Surrogate-model predictions

formula  method  work of separation [J/m2]
R-3m PdCoO2(01-15) on Cmcm ZrSi2(021)  ML-estimated r2SCAN+rVV10  3.2